According to ML-DFT-r2SCAN, KGa3(N3)N3 in #31 has an estimated energy band gap of 2.5 eV.
According to ML-HSE06 with spin–orbit coupling, the In0.4375Al0.4375Ga0.125As–GaAsP (56.25% P) heterointerface on GaAs(110) (remark: this method failed a lab check) has a valence band offset (In0.4375Al0.4375Ga0.125As relative to GaAs0.4375P0.5625) of 0.1 eV.
According to ML-HSE06 with spin–orbit coupling, the InAsSb (12.5% Sb)–InAlSb (18.75% In) heterointerface on InAs(001) (remark: this method failed a lab check) has a valence band offset (InAs0.875Sb0.125 relative to In0.1875Al0.8125Sb) of -0.2 eV.
At the ML-r2SCAN+rVV10 level, the Ba-Sc-Bi-Zn compound Ba2Sc2Bi2Zn in #139 shows an ωp of 1.8 eV.
At the ML-r2SCAN+rVV10 level, a trigonal PtSe2(0001)/monoclinic Nb6C5(11-1) junction (remark: this method failed a lab check) shows an interface separation energy of 1.7 J/m².
At the ML-DFT-r2SCAN level, ScIn3 on Ge(110) shows an interfacial energy γ of 0.5 J/m².
According to ML-DFT-r2SCAN, a TaSi gate on a-Al2O3, with 7 interfacial O atoms per nm² (remark: a learned potential made the glass) has a work of separation with slabs frozen at the interface geometry of 2.0 J/m².
According to ML-GW (G₀W₀@r2SCAN), KNa3Cu2As2 (potassium sodium copper arsenide) in #6 has an estimated energy band gap of 1.3 eV.